A fitted model's guesses for known or invented materials (not calculations)

Li2MgO2 (No. 71)
functional: ML-r²SCAN+U
highest longitudinal phonon frequency at gamma: 763 cm-1